Estimates, from a fitted model

# ML-estimated formation enthalpy [eV/atom]; ML-estimated thermal expansion coefficient [ppm/K]; ML-estimated bulk modulus K [GPa]
MnHg3, -0.01, 32, 53
CdS0.7Te0.3, -0.68, 4.2, 56
ZrSe2O8, -1.6, 9, 63
Rb2KLaF6 (Fm-3m), -3.5, 25, 30.3
Fe2RuF10, -2.3, 21, 20.8
Cu3GeSe4, -0.28, 10, 70
MoH2O4, -1.5, 27, 29.1
Zr5B6, -0.9, 6.6, 188
Ag5Pd3, -0.10, 15, 135
ScPt2, -1.0, 10, 200
Ce3Si2ClO8 (C2/c), -3.5, 9, 118
Rh3Au, 0.09, 10, 232
La2Ni3Al9 (Cmcm), -0.57, 13, 95
HfAg, -0.13, 10, 125
I3N, 0.35, 40, 8.4
TiAs2 (P6_3/mmc), -0.71, 11, 121